Rough figures, taken from calculations and perturbed at random

- baddeleyite-type HfO2, Ca_Hf-N_O pair: approximate HSE06 (remark: the host may rearrange around Ca_Hf(0); the host may rearrange around N_O(+3)) complex binding energy, Ca_Hf(0) + N_O(+3) → Ca_Hf–N_O(+3) 2.65 eV
- 4H-SiC, Be on Si's site next to Cl on C's site: approximate HSE06 complex binding energy, Be_Si(-2) + Cl_C(+3) → Be_Si–Cl_C(+1) 4.51 eV